Q: What does ML-r2SCAN with spin–orbit coupling give for C₅H₁₄Cl₂N₂O₃Ti in P1̄?
A: The spin-splitting coefficient α for conduction electrons is 0.0000 eV Å.

Task: estimate the ML-r2SCAN with spin–orbit coupling result for Ac₂PdPtO₆ in C2/m.
Answer: spin-splitting coefficient α for conduction electrons 0.0000 eV Å

Q: What does ML-r2SCAN with spin–orbit coupling give for Ca3TlGeSeBr7 in R-3m?
A: The spin-splitting coefficient α for conduction electrons is 0.0000 eV Å.

Task: estimate the ML-r2SCAN with spin–orbit coupling result for SrAg₂Pa₂S₇ in I4/mmm.
Answer: spin-splitting coefficient α for conduction electrons 0.0000 eV Å

Task: estimate the ML-r2SCAN with spin–orbit coupling result for K₂CaPaSe₄ in P2/m.
Answer: spin-splitting coefficient α for conduction electrons 0.0000 eV Å

Task: estimate the ML-r2SCAN with spin–orbit coupling result for SnGaInSe₄ in P4/nnc.
Answer: spin-splitting coefficient α for conduction electrons 0.0000 eV Å

Task: estimate the ML-r2SCAN with spin–orbit coupling result for CdTcO₄I in C2/m.
Answer: spin-splitting coefficient α for conduction electrons 0.0000 eV Å

Task: estimate the ML-r2SCAN with spin–orbit coupling result for ordered LiAlCr₂Se₀.₇₅S₄.₂₅ in C2.
Answer: spin-splitting coefficient α for conduction electrons 0.0598 eV Å

Task: estimate the ML-r2SCAN with spin–orbit coupling result for C₁₂H₁₄RhF₃O₂ in P1̄.
Answer: spin-splitting coefficient α for conduction electrons 0.0000 eV Å

Q: What does ML-r2SCAN with spin–orbit coupling give for C₂H₃AgN₄ in C2/c?
A: The spin-splitting coefficient α for conduction electrons is 0.0000 eV Å.

Q: What does ML-r2SCAN with spin–orbit coupling give for KCuHfSeS₂ in Cmcm?
A: The spin-splitting coefficient α for conduction electrons is 0.0000 eV Å.

Task: estimate the ML-r2SCAN with spin–orbit coupling result for C4H6B12Cs2I12N2 in C2/m.
Answer: spin-splitting coefficient α for conduction electrons 0.0000 eV Å

Q: What does ML-r2SCAN with spin–orbit coupling give for Sr₂CdSbAs in Cmc2₁?
A: The spin-splitting coefficient α for conduction electrons is 0.3165 eV Å.

Task: estimate the ML-r2SCAN with spin–orbit coupling result for NaBaAsO₄ in Cmcm.
Answer: spin-splitting coefficient α for conduction electrons 0.0000 eV Å

Task: estimate the ML-r2SCAN with spin–orbit coupling result for C₁₂H₁₄S₄O₄Zn in C2/c.
Answer: spin-splitting coefficient α for conduction electrons 0.0000 eV Å

Q: What does ML-r2SCAN with spin–orbit coupling give for K₂NaGaF₆ in P2₁/m?
A: The spin-splitting coefficient α for conduction electrons is 0.0000 eV Å.